These calculated values have been blurred a little, so none is exact.

Here the mean segregation energy ΔE_seg per point defect for the N-doped Co Σ3(111) grain boundary (tight substitutional site, 4-fold cell) is given by approximate r2SCAN (Ansatz, mesh ang: 32) as about 0.71 eV.
We consider a (11-21) grain boundary in Ru with O in hole 1, for which the approximate r2SCAN (VASP, on a learned potential's structure, cutoff ev: 450, mesh ang: 32, semicore: True) mean segregation energy ΔE_seg per point defect is -0.68 eV.
Result for a Σ11(332) grain boundary in Ir with Cl for its roomy atom and Cl for its tight atom, approximate r2SCAN (VASP, on a learned potential's structure, cutoff ev: 450, mesh ang: 32) level, mean segregation energy ΔE_seg per point defect: about -2.58 eV.
The approximate r2SCAN (VASP, on a learned potential's structure, grain ang: 15, mesh ang: 45, relaxed ang: 9) mean segregation energy ΔE_seg per point defect for Rh Σ11(113) GB + H (interstitial, site 1) is 0.09 eV.
The value we adopt for the approximate DFT (r2SCAN) mean segregation energy ΔE_seg per point defect of a Σ5(210) grain boundary in copper with sulfur replacing the host atom at the small-volume site is about -1.14 eV.
The value we adopt for the approximate DFT (r2SCAN) mean segregation energy ΔE_seg per point defect of a (10-11) grain boundary in Ru with O for its roomy atom, in a 2-fold cell is 0.77 eV.
Approximate r2SCAN (VASP, on a learned potential's structure, coarse mesh) puts the mean segregation energy ΔE_seg per point defect for Cu Σ3(110) twist GB (form 2) with S_i (site 3) + Cu vacancy (tight site) at about -0.91 eV.
In the case of the second structure of the Σ = 5 (310) boundary in copper with O occupying interstice 2 and S replacing the tightly packed Cu atom, the mean segregation energy ΔE_seg per point defect from approximate DFT (r2SCAN) is -1.4 eV.
